Rough figures, taken from calculations and perturbed at random

Q: What does approximate HSE06 give for a nearest-neighbor pair of a lithium interstitial and sulfur in place of one oxygen atom in wurtzite ZnO in P63mc?
A: The binding energy of the neutral pair is 0.03 eV.

Task: estimate the approximate HSE06 result for the 1NN complex of one La atom in place of a host Hf atom with W substituting for Hf in monoclinic HfO2 in P21/c.
Answer: +1/0 level relative to the VBM 3.16 eV

Q: What does approximate HSE06 give for Sn on Ga's site next to interstitial F in wurtzite GaN (remark: F_i can rearrange into a lower defect)?
A: The binding energy for E_F pinned at the conduction band's bottom is 0.45 eV.

Q: What does approximate HSE06 give for a complex of a single Si atom replacing Y and F occupying one O site at nearest-neighbour separation in cubic Y2O3 in Ia-3?
A: The CBM-referenced depth of ε(+2/0) is 1.3 eV.

Task: estimate the approximate HSE06 result for an extra, interstitial hydrogen atom paired with a hydrogen atom at an interstitial site in cubic InP in F-43m.
Answer: charge-conserving binding energy for H_i(-1) + H_i(+1) → H_i–H_i(0) 2.18 eV

Task: estimate the approximate HSE06 result for the Al_Ga-Cl_O pair in beta-Ga2O3 in C2/m.
Answer: neutral binding energy 0.38 eV

Task: estimate the approximate HSE06 result for the Cl-on-Te substitution and a single P atom replacing Te side by side in zinc-blende ZnTe (remark: the host may rearrange around Cl_Te–P_Te(-2)).
Answer: 0/-2 ionization level above the VBM 1.82 eV

Task: estimate the approximate HSE06 result for Al on Hf's site next to Ti on Hf's site in HfZrO4 in Pc (an ordered alloy) (remark: Al_Hf–Ti_Hf can rearrange into a lower defect).
Answer: complex binding energy for total charge -2 -0.05 eV

Q: What does approximate HSE06 give for Cu on the Ga site next to In at a Ga site in cubic GaAs?
A: The thermodynamic charge transition level (-1/-2) from the valence band is 0.28 eV.

Task: estimate the approximate HSE06 result for Y at a site normally held by Al and Y occupying one Al site on neighbouring sites in α-Al2O3.
Answer: binding energy of the complex formed via Y_Al(+1) + Y_Al(+1) → Y_Al–Y_Al(+2) 0.02 eV

Q: What does approximate HSE06 give for Bi at a Si site paired with a N atom at an interstitial site in diamond cubic Si?
A: The ε(+1/0) referenced to the valence band edge is 0.5 eV.

Q: What does approximate r2SCAN give for the -3 state of Al_B + V_B complex in BN in F-43m (zinc-blende)?
A: The migration enthalpy (in all three dimensions) is 3.34 eV.